Surrogate-model predictions for real and hypothetical materials (not calculations)

Crystal  Functional  Remark  Electron Schottky barrier [eV]
AlN(000-1) contacted by TaGe2  ML-r2SCAN with HSE06 band edges  this method failed a lab check  2.50
Si(111) contacted by Pd2Ga  ML-r2SCAN with HSE06 band edges  this method failed a lab check  0.65
β-Ga2O3(-201) contacted by HfMo2  ML-r2SCAN with HSE06 band edges  this method failed a lab check  -0.10
W5Si3 on Si(111), with segregated Sb  ML-r2SCAN with HSE06 band edges  this method failed a lab check  0.40
TiSi on diamond(110)  ML-r2SCAN with HSE06 band edges  this method failed a lab check  4.28
6H-SiC(0001) contacted by YIr  ML-r2SCAN with HSE06 band edges  this method failed a lab check  1.10
AlSb(001) contacted by PdSn3  ML-r2SCAN with HSE06 band edges  this method failed a lab check  0.95
CdZnTe2(001) contacted by V3Pt  ML-r2SCAN with HSE06 band edges  this method failed a lab check  0.93
AlGaN2(10-10) contacted by NiAl  ML-r2SCAN with HSE06 band edges  this method failed a lab check  1.86
Si(110) contacted by PdH, with segregated Li  ML-r2SCAN with HSE06 band edges  this method failed a lab check  0.54
diamond(111) contacted by CoSn2  ML-r2SCAN with HSE06 band edges  this method failed a lab check  4.11
AlGaN2(000-1) contacted by YPt2  ML-r2SCAN with HSE06 band edges  this method failed a lab check  1.37